These calculated values have been blurred a little, so none is exact

crystal; space group; system; theory; remark; result
alpha-Al2O3; R-3c; N_O-Zr_Al pair; approximate HSE06; -; energy gain upon N_O(-1) + Zr_Al(+1) → N_O–Zr_Al(0) 0.78 eV
baddeleyite-type HfO2; -; calcium substituting for hafnium next to sulfur substituting for oxygen; approximate HSE06; the host may rearrange around Ca_Hf(0); binding energy (positive if they attract) (between neutral defects) 2.67 eV
silicon; -; nearest-neighbor pair of arsenic replacing a silicon atom and substitutional aluminum on the silicon sublattice; approximate HSE06; -; binding energy (positive if they attract) (between neutral defects) 2.03 eV